Machine-learning estimates, not calculations

Calculations on Si on the O site paired with interstitial F in monoclinic HfO2 with estimated HSE06 yield an energy gain upon Si_O(+6) + F_i(-1) → Si_O–F_i(+5) of 2.36 eV.
With ML-HSE06, we obtain for a complex of I on the O sublattice and the La_Zn substitutional defect at nearest-neighbour separation in wurtzite ZnO a binding energy (positive if they attract) (I_O(+1) + La_Zn(+1) → I_O–La_Zn(+2)) of -0.47 eV.
Calculations on interstitial H adjacent to the Mn-on-Al substitution in 2H-AlN with estimated HSE06 (remark: shallow levels aren't counted) yield an energy of the +1/0 transition above the valence band top of 1.53 eV.
With surrogate HSE06, we obtain for Zn occupying one Ge site paired with B occupying one Ge site at nearest-neighbour distance in α-Ge a complex binding energy with E_F at the valence band's top of -0.6 eV.
Calculations on a complex of substitutional Sr on the Ga sublattice and an extra, interstitial F atom in β-Ga2O3 (space group C2/m) with ML-HSE06 yield a binding energy of the pair in charge state +1 of 1.19 eV.
Calculations on Sb in interstitial configuration, q = +3 in Al2O3 (space group C2/m) (θ-phase) with ML-r2SCAN yield a diffusion barrier of 1.41 eV.
Calculations on the Pt_Si-V_Si pair in 4H-SiC with ML-HSE06 (remark: shallow levels aren't counted) yield a transition level above valence band (-1/-2) of 1.84 eV.
With estimated HSE06, we obtain for Ge on Si's site next to interstitial Li in beta-Si3N4 a binding energy (attraction positive) for Ge_Si(0) + Li_i(-1) → Ge_Si–Li_i(-1) of 1.98 eV.
Calculations on the Li_Si-V_O pair in low quartz (SiO2) with ML-predicted HSE06 yield a binding energy associated with Li_Si(-1) + v_O(+2) → Li_Si–v_O(+1) of 5 eV.
Calculations on a nearest-neighbor pair of Si replacing a Ga atom and Se substituting for As in zinc-blende GaAs with surrogate HSE06 yield a binding energy when E_F lies at the conduction band's bottom of -0.1 eV.
With estimated HSE06, we obtain for a Nb_Zr substitution next to a Ti_Zr substitution in monoclinic ZrO2 an energy lowering upon pairing, Nb_Zr(0) + Ti_Zr(-1) → Nb_Zr–Ti_Zr(-1) of 0.07 eV.
Calculations on Si on Ga's site next to a vacancy of Ga in wurtzite GaN with ML-predicted HSE06 (remark: shallow levels aren't counted) yield a +1/0 level, VBM-referenced of 0.96 eV.
With ML-HSE06, we obtain for a complex of Sn replacing a Ga atom and a Be_i interstitial in crystalline InGaZnO4, with Ga and Zn ordered in rows (remark: shallow levels aren't counted) a ε(+3/+1) above the valence band maximum of 2.8 eV.
With ML-predicted HSE06, we obtain for a complex of La replacing an In atom and a C_i interstitial in ZB InP an equilibrium binding energy at the valence band's top of 0.41 eV.
Calculations on H in interstitial configuration carrying total charge -1 in In2O3 (bixbyite) with ML-predicted r2SCAN yield a diffusion barrier of 1.43 eV.
Calculations on N at a site normally held by P in the first coordination shell of the Hf-on-Ga substitution in zinc-blende GaP (space group F-43m) with surrogate HSE06 yield an energy released by the reaction Hf_Ga(+1) + N_P(0) → Hf_Ga–N_P(+1) of 0.23 eV.